# Estimates from a network trained on simulations for known or invented materials (not calculations)

| formula | theory | remark | ideal work of separation (W_sep) [J m-2] |
|---|---|---|---|
| Ca(001) on BaO-terminated BaZrO3(001) (cubic perovskite type) | ML-r2SCAN+rVV10 | this method failed a lab check | 0.80 |
| Al(111) on LiTaO3(11−20) (lithium niobate type) | ML-r2SCAN+rVV10 | this method failed a lab check | 1.27 |